Predictions of a model fitted to DFT:

Calculations on TaScF₈ [P2₁] with ML-DFT (r2SCAN) yield an electronic permittivity of 2.34.
Calculations on LaYO₃ [Pnma] with ML-hybrid DFT (HSE06) yield an electronic permittivity of 4.02.
Calculations on Hg3AsO4 [C2] with ML-hybrid DFT (HSE06) yield an electronic permittivity of 4.96.
Calculations on Ga₃PSe₂ [R3m] with ML-DFT (r2SCAN) yield an electronic permittivity by r2SCAN of 7.57.
With ML-hybrid DFT (HSE06), we obtain for MgTbO₄ [Cm] an electronic permittivity of 3.29.
Calculations on Ti2GeO6 [P-1] with ML-hybrid DFT (HSE06) yield an electronic permittivity of 3.96.
Calculations on AlSc₅Ca₂O₁₁ [Cmcm] with ML-DFT (r2SCAN) yield an electronic permittivity of 3.98.
Calculations on K2TlLaBr6 [R3] with ML-DFT (r2SCAN) yield an electronic permittivity by r2SCAN of 3.00.
Calculations on VAlBa₂O₆ [C2/m] with ML-DFT (r2SCAN) yield an electronic permittivity of 4.88.
With ML-hybrid DFT (HSE06), we obtain for CrCa₂Ba₂SeO₁₀ [C2/c] an electronic permittivity of 3.45.
With ML-r²SCAN and r²SCAN+rVV10, we obtain for AgCaP [P6₃mc] an electronic permittivity of 11.5.
Calculations on VTaAg₆S₈ [Cc] with ML-DFT (r2SCAN) yield an electronic permittivity of 5.64.
Calculations on manganese selenide [F-43m] with ML-hybrid DFT (HSE06) yield an electronic permittivity of 5.28.
With ML-HSE06, on the structure from r²SCAN+U, we obtain for SrTaO₃ [P2₁/c] an electronic permittivity of 5.90.
Calculations on Ho2VAsO8 [Pnna] with ML-r²SCAN and r²SCAN+rVV10 yield an electronic permittivity of 4.09.
With ML-DFT (r2SCAN), we obtain for Sr3Si2Pb9S16 [R-3m] an electronic permittivity of 7.89.
With ML-DFT (r2SCAN), we obtain for HgPbTl₂O₂ [P2₁/m] an electronic permittivity by r2SCAN of 9.0.
With ML-r²SCAN and r²SCAN+rVV10, we obtain for CdInAlS4 [I-4] an electronic permittivity of 5.01.
Calculations on Nb₄Gd₃PrO₁₆ [P-1] with ML-DFT (r2SCAN) yield an electronic permittivity of 4.57.
With ML-hybrid DFT (HSE06), we obtain for ZnCa₂Ge₂OS₆ [P-42₁m] an electronic permittivity of 4.56.
With ML-hybrid DFT (HSE06), we obtain for Ta₂FeBa₃O₉ [P-3m1] an electronic permittivity of 4.42.
With ML-DFT (r2SCAN), we obtain for CaInO3 [Cmcm] an electronic permittivity by r2SCAN of 4.63.
With ML-DFT (r2SCAN), we obtain for Na₂PoO₃ [P2₁/c] an electronic permittivity of 3.68.
With ML-DFT (r2SCAN), we obtain for SnZrSrBaO₆ [F-43m] an electronic permittivity by r2SCAN of 4.11.
With ML-DFT (r2SCAN), we obtain for NpHgCsTe₃ [Cmcm] an electronic permittivity of 7.51.
With ML-hybrid DFT (HSE06), we obtain for Ca9Te2Ru4Br6O18 [C2/m] an electronic permittivity of 4.12.
Calculations on Cu(IO3)2 [P21] with ML-hybrid DFT (HSE06) yield an electronic permittivity of 3.83.
With ML-hybrid DFT (HSE06), we obtain for InAsSe [P2₁3] an electronic permittivity of 13.0.
With ML-DFT (r2SCAN), we obtain for Cr₃Rb₄Cs₂H₁₅ [P4/mmm] an electronic permittivity by r2SCAN of 2.99.
With ML-hybrid DFT (HSE06), we obtain for FeNbO4 [P2/c] an electronic permittivity of 5.62.
Calculations on Hf₂BaGeTe₆ [Pmn2₁] with ML-HSEsol yield an electronic permittivity of 12.7.
Calculations on NaVWO6 [P-1] with ML-DFT (r2SCAN) yield an electronic permittivity by r2SCAN of 4.24.